Approximate values from a learned model for real and hypothetical materials (not first-principles results)

amorphous zirconium-nitrogen (59 at.% Zr and 41 at.% N)
functional: ML-r2SCAN meta-GGA
remark: a learned potential made the glass
formation energy: -1.32 eV/atom

GaAsSb (Sb content 25%)/In0.125Al0.3125Ga0.5625As0.5625Sb0.4375 heterojunction on a (001) InP substrate
functional: ML-HSE06 + spin-orbit coupling
remark: this method failed a lab check
electron barrier from the first layer into the second: 0.40 eV

amorphous (Si0.57Ti0.43)O2
functional: an ML model of a learned potential
density: 2.80 g/cm³

PbTe(111) [Fm-3m]/Dy2O3(110) [Ia-3] heterointerface
functional: ML-r2SCAN+rVV10 with HSE06 band edges
remark: 4f levels left out
valence offset (film less substrate): 2.58 eV

TeO2 in Pbca, N dopant on an O site, in the growth that favours it most
functional: ML-r2SCAN+rVV10 with HSE06 band edges
remark: further charges may be stable
formation energy with Fermi level in mid gap: 3.04 eV

NaPr(TeO4)2 in P-1
functional: ML-r2SCAN meta-GGA
electronic permittivity: 3.50

strontium palladium silicide (SrPd5Si3) in Cmcm, (110) slab
functional: ML-RPBE
work function: 3.38 eV

Ba-Ca-Mg-Bi compound BaCaMgBi2 in Cmc21
functional: ML-HSE06 hybrid DFT
predicted band gap: 0.64 eV

lutetium nickel silicide (LuNiSi) in P63/mmc, (10-11) slab
functional: ML-r2SCAN meta-GGA
surface energy: 1.64 J/m2

film of Pb(111) on anti-CdI2-type Ta2C(0001)
functional: ML-r2SCAN+rVV10
remark: this method failed a lab check
work of separation: 2.64 J/m²

KSn2(AsO4)3 in R-3
functional: ML-r2SCAN meta-GGA
shear modulus: 37.1 GPa

SnGeO3 in P2/c, (001) slab, from the bulk band edges
functional: ML-HSE06 hybrid DFT
ionization energy: 5.87 eV

C14H11BrClNO in P-1, (110) slab, from the bulk band edges
functional: ML-r2SCAN meta-GGA
ionization energy: 5.69 eV

sodium manganese zirconium oxide (Na2Mn3ZrO8) in C2/m
functional: ML-r2SCAN+U
predicted band gap: 0.98 eV

Ba-Zn-Au compound Ba6ZnAu in P-31c
functional: ML-r2SCAN meta-GGA
bulk modulus: 12.1 GPa

ZrTi2 in Cmcm, (310) surface
functional: ML-DFT (PBEsol)
work function: 3.70 eV